Estimated by a model fitted to DFT

TiO2, interstitial Si atom in the +2 charge state, anatase; ML-r2SCAN; long-range migration barrier: 1.26 eV
bulk hexagonal BN, Al_B substitution paired with P on the N site; surrogate HSE06 (remark: shallow levels aren't counted); transition level above valence band (+2/+1): 0.86 eV
wurtzite GaN (P63mc), nearest-neighbour pair of the F_N substitutional defect and Sr occupying one Ga site; surrogate HSE06 (remark: shallow levels aren't counted); +1/-1 level below the conduction band minimum: 0.16 eV
GeO2, Mn_i [0], α-quartz; estimated r2SCAN; migration enthalpy: 0.53 eV
zinc-blende SiGe, B-on-Ge substitution adjacent to the N_i defect, an ordered alloy; ML-predicted HSE06 (remark: shallow levels aren't counted); transition level above valence band (-1/-2): 1.03 eV
diamond cubic Si (Fd-3m), Bi replacing a Si atom next to a Cu atom at an interstitial site; ML-predicted HSE06 (remark: shallow levels aren't counted); transition level above valence band (+2/+1): 0.62 eV
alpha-Ge, nearest-neighbor pair of N on the Ge site and an Ag_Ge substitution; ML-estimated HSE06 (remark: shallow levels aren't counted); transition level above valence band (-1/-2): 0.72 eV
Al2O3 (C2/m), interstitial Cu atoms with charge 0, θ-phase; surrogate HSE06; diffusion barrier: 0.11 eV